Output of a DFT surrogate for materials that may not exist (not simulated directly):

According to ML-r2SCAN+D3, melt-quenched amorphous As39Ga8S53 (remark: a learned potential made the glass) has a predicted band gap excluding tail states of 1.79 eV.
At the ML-r2SCAN+D3 level, amorphous Ge42Si21S37 (remark: a learned potential made the glass) shows a predicted band gap excluding tail states of 1.50 eV.
At the ML-r2SCAN+D3 level, melt-quenched amorphous As45Si16S24Se15 (remark: a learned potential made the glass) shows a predicted band gap excluding tail states of 1.84 eV.
According to ML-HSE06, melt-quenched amorphous Ta0.56Si0.44O1.773N0.338 (remark: a learned potential made the glass) has a predicted band gap including tail states of 3.71 eV.
At the ML-r2SCAN level, melt-quenched amorphous Si0.46Al0.37Ta0.17O1.629N0.181 (remark: a learned potential made the glass) shows a predicted band gap including tail states of 3.21 eV.
At the ML-r2SCAN+D3 level, melt-quenched amorphous As23Sb22Si6S49 (remark: a learned potential made the glass) shows a predicted band gap excluding tail states of 1.77 eV.
At the ML-r2SCAN+D3 level, melt-quenched amorphous As26Te68Se6 (remark: a learned potential made the glass) shows a predicted band gap excluding tail states of 0.96 eV.
At the ML-HSE06 level, melt-quenched amorphous 90.7SiO2–9.3La2O3 (mol%) (remark: a learned potential made the glass) shows a predicted band gap including tail states of 5.87 eV.